Estimated by a model fitted to DFT

Crystal, Symmetry, Case, Theory, Remark, Result
baddeleyite-type HfO2, -, lithium interstitial adjacent to a substitutional tungsten impurity at the hafnium site, surrogate DFT-HSE06, shallow levels aren't counted, transition level above valence band (+3/+2) 2.63 eV
ZnO, P6_3mc, "vacancy-assisted diffusion of substitutional bromine on oxygen sites, wurtzite, charge state +3", ML-estimated DFT-r2SCAN, -, migration barrier 1.61 eV
cubic Y2O3, Ia-3, Sr on Y's site next to interstitial K, ML-DFT-HSE06, -, binding energy (positive if they attract) (Fermi level at the conduction band's bottom) -0.01 eV
ZnSe, F-43m, "C migration by the vacancy mechanism, zinc-blende, on Zn's site, paired with a vacancy of Zn, charge -2", ML-predicted DFT-HSE06, -, migration barrier 2.08 eV
BN, P6_3/mmc, "vacancy-assisted diffusion of substitutional selenium on nitrogen sites, hexagonal, charge state +2", estimated DFT-r2SCAN, -, migration barrier 5.62 eV
w-AlN, -, lithium interstitial adjacent to a substitutional beryllium impurity at the aluminum site, estimated DFT-HSE06, -, binding energy (positive if they attract) (Fermi level at mid-gap) 1.19 eV
3C-SiC, F-43m, As on C's site next to a vacancy of Si, estimated DFT-HSE06, -, binding energy (positive if they attract) (As_C(+1) + v_Si(0) → As_C–v_Si(+1)) 2.17 eV
molybdenite (MoS2), P6_3/mmc, substitutional silicon impurity at the sulfur site adjacent to a substitutional hafnium impurity at the molybdenum site, ML-DFT-HSE06, shallow levels aren't counted, transition level above valence band (+1/0) 0.12 eV
ZnTe, F-43m, "Pt migration by the interstitial mechanism, zinc-blende, charge +1", ML-estimated DFT-HSE06, -, migration barrier 0.43 eV
α-Al2O3, -, nickel interstitial adjacent to the iron interstitial, surrogate DFT-HSE06, -, binding energy (positive if they attract) (between neutral defects) 0.64 eV
bixbyite In2O3, Ia-3, substitutional tellurium impurity at the oxygen site adjacent to a substitutional chlorine impurity at the oxygen site, ML-estimated DFT-HSE06, -, binding energy (positive if they attract) (Cl_O(+1) + Te_O(+4) → Cl_O–Te_O(+5)) -0.81 eV
zincblende ZnS, F-43m, substitutional carbon impurity at the sulfur site adjacent to a substitutional barium impurity at the zinc site, ML-estimated DFT-HSE06, -, binding energy (positive if they attract) (Ba_Zn(0) + C_S(-1) → Ba_Zn–C_S(-1)) 0.71 eV
β-Ga2O3, C2/m, nitrogen interstitial adjacent to a substitutional silicon impurity at the gallium site, ML-DFT-HSE06, shallow levels aren't counted, transition level above valence band (+1/0) 2.27 eV
diamond cubic Si, Fd-3m, substitutional platinum dopant adjacent to a substitutional gold dopant, ML-DFT-HSE06, -, binding energy (positive if they attract) (Fermi level at the conduction band's bottom) 1.39 eV
Ge-I, -, substitutional antimony dopant adjacent to a substitutional hafnium dopant, ML-estimated DFT-HSE06, -, binding energy (positive if they attract) (Hf_Ge(0) + Sb_Ge(+1) → Hf_Ge–Sb_Ge(+1)) 0.13 eV
cubic BAs, -, substitutional zinc impurity at the boron site adjacent to a substitutional indium impurity at the boron site, ML-DFT-HSE06, shallow levels aren't counted, transition level above valence band (+1/-1) 0.25 eV